ML-r²SCAN predicts that HgNa₂B₄S₈ in #156 has a phonon free energy Fph(600 K) of -87 meV/atom. ML-r²SCAN gives Pt₃ThLi₂ in #191 a DOS(EF) (with SOC) of 0.37 per eV per atom.